Estimates, from a fitted model

Columns: ML-estimated linear expansion coefficient [10⁻⁶/K]; ML-estimated thermal conductivity [W/(m K)]; ML-estimated melting point T_m [kelvin]; ML-estimated bulk modulus B [GPa]; ML-estimated volume per atom [Å³ per atom]
Ti2Cu2Sc3 intermetallic 12, 12.4, 1200, 80, 18.43
HoGe6N9 4.4, 9.1, 1800, 160, 12.66
LaCl3O12 28, 2.11, 530, 38, 13.71
Ce5Sc2O12 (cerium scandium oxide) 10, 5.6, 2500, 160, 13.99
Ga0.98In0.02Mn3N0.92 (gallium indium manganese nitride) 15, 8.2, 1400, 120, 11.95
Rb2TcMg3F12 (rubidium technetium magnesium fluoride) 16, 2.01, 1100, 58, 13.78
Cd2Ge (Fm-3m) 18, 17.6, 720, 59, 22.8
Na2S5Au4O18 21, 1.56, 650, 32, 14.03
LaPb6IO7 18, 0.93, 1200, 34, 21.4
SrGa4Se7 (strontium gallium selenide) (Pc, monoclinic) 11, 0.68, 1300, 40, 25.4
Ce3Si6N11 (P4bm, tetragonal) 5.3, 8.5, 2300, 170, 12.11
Sn2Bi2O7 8, 2.90, 1600, 170, 13.36
Co2O (cobalt oxide) 12, 18.6, 1500, 160, 10.38
Fe2N0.65C0.243O0.027 18, 5.3, 1300, 180, 9.90
Cs3Na(WO4)2 (P-3m1) 29, 1.06, 1100, 28, 20.5
FeSmAuCr 13, 3.17, 1400, 100, 18.17
Y2Si2Se7 10, 1.52, 1300, 41, 26.2
SmLa13 intermetallic 7.6, 8.5, 1200, 28, 37.1
Sr4YB3Se10 15, 0.78, 1200, 35, 25.7
VCrSe2 (vanadium chromium selenide) 11, 2.79, 1600, 74, 17.74
Dy0.6Er0.4VO4 (dysprosium erbium vanadium oxide) 4.7, 6.3, 2000, 130, 13.35
Hf3GeO8 5.9, 4.01, 2100, 240, 10.75